Machine-learning estimates, not calculations

Compound & Functional & Remark & Work of separation [J m-2] \\
\hline
Pd(111)/β-YF3-type YF$_{3}$(001) & estimated r2SCAN+rVV10 & this method failed a lab check: a work of adhesion's change between two substrates & 0.72 \\
P63/mmc Os(0001) on P-3m1 BaMg2Sb2(10-11) & estimated r2SCAN+rVV10 & this method failed a lab check: work of separation & 1.73 \\
Pnma Ir2Si(010) on I4/m Zr5Te4(100) & estimated r2SCAN+rVV10 & - & 2.42 \\
film of ZrSe$_{3}$(001) on Sr$_{3}$V$_{2}$O$_{8}$(01$\bar{1}$2) & estimated r2SCAN+rVV10 & - & 0.32 \\
film of RuTe$_{2}$(111) on BaTe$_{3}$(100) & estimated r2SCAN+rVV10 & - & 1.04 \\
Ba(110)/spinel-type MgGa$_{2}$O$_{4}$(001) & estimated r2SCAN+rVV10 & this method failed a lab check: a work of adhesion's change between two substrates & 1.17 \\
film of FePt(001) on PbTi$_{3}$O$_{7}$(001) & estimated r2SCAN+rVV10 & this method failed a lab check: work of separation & 2.07 \\
film of Hf$_{3}$AlN(021) on AlB$_{2}$(10$\bar{1}$2) & estimated r2SCAN+rVV10 & - & 4.31 \\
Cmcm NiB(110) on F-43m ZnSe(100) & estimated r2SCAN+rVV10 & this method failed a lab check: work of separation & 1.42 \\
film of Pd$_{3}$S(001) on NaLuS$_{2}$(0001) & estimated r2SCAN+rVV10 & this method failed a lab check: work of separation & 1.12 \\
film of TaC(100) on NbAu$_{2}$(11$\bar{2}$0) & estimated r2SCAN+rVV10 & - & 2.7 \\
film of Ti$_{4}$O$_{5}$(001) on BAs(110) & estimated r2SCAN+rVV10 & this method failed a lab check: work of separation & 1.77 \\